{"compound": "Suzuki-type CdCl8Na6", "system": "oxygen dopant on a chlorine site (O_Cl)", "method": "ML-HSE", "remark": "further charges may be stable", "acceptor ionization energy (0/-) [eV]": 2.69}
{"compound": "CaIn4Te7 (calcium indium telluride)", "space_group": "Pmn2_1", "system": "antisite tellurium on the indium sublattice (Te_In)", "method": "ML-r²SCAN with HSE06 band edges", "remark": "further charges may be stable", "acceptor ionization energy (0/-) [eV]": 0.80}
{"compound": "indium(III) phosphate (InPO4)", "space_group": "Cmcm", "system": "magnesium dopant on an indium site (Mg_In)", "method": "ML-r²SCAN with HSE06 band edges", "remark": "further charges may be stable", "acceptor ionization energy (0/-) [eV]": 1.44}
{"compound": "Na5O4S4SbW", "space_group": "Pmmm", "system": "fluorine dopant on a sulfur site (F_S)", "method": "ML-r²SCAN with HSE06 band edges", "remark": "further charges may be stable", "acceptor ionization energy (0/-) [eV]": 2.13}
{"compound": "O19Ta6Te2", "space_group": "P6_3/m", "system": "antimony dopant on a tantalum site (Sb_Ta)", "method": "ML-DD-RSH-CAM", "remark": "further charges may be stable", "acceptor ionization energy (0/-) [eV]": 3.37}
{"compound": "Se4SiW", "space_group": "P-3m1", "system": "selenium monovacancy (V_Se)", "method": "ML-r²SCAN+rVV10 with HSE06 band edges", "remark": "further charges may be stable", "acceptor ionization energy (0/-) [eV]": 0.87}
{"compound": "AlCl6I", "space_group": "P2_1", "system": "beryllium dopant on an aluminum site (Be_Al)", "method": "ML-DD-RSH-CAM", "remark": "further charges may be stable", "acceptor ionization energy (0/-) [eV]": 2.21}
{"compound": "rubidium tungstate (Rb2WO4)", "space_group": "C2/m", "system": "niobium dopant on a tungsten site (Nb_W)", "method": "ML-r²SCAN with HSE06 band edges", "remark": "further charges may be stable", "acceptor ionization energy (0/-) [eV]": 2.41}
{"compound": "LaP6Si2", "space_group": "Cmc2_1", "system": "carbon dopant on a phosphorus site (C_P)", "method": "ML-r²SCAN with HSE06 band edges", "remark": "further charges may be stable", "acceptor ionization energy (0/-) [eV]": 0.37}
{"compound": "Ni2Al4Si5O18", "space_group": "Cccm", "system": "Al on Si's site", "method": "ML-r²SCAN with HSE06 band edges", "remark": "further charges may be stable", "acceptor ionization energy (0/-) [eV]": 1.89}
{"compound": "C18H10N4", "space_group": "C2/c", "system": "N vacancy", "method": "ML-r²SCAN with HSE06 band edges", "remark": "further charges may be stable", "acceptor ionization energy (0/-) [eV]": 2.68}
{"compound": "BrCl3Mg2", "space_group": "R-3m", "system": "selenium dopant on a bromine site (Se_Br)", "method": "ML-HSE", "remark": "further charges may be stable", "acceptor ionization energy (0/-) [eV]": 2.58}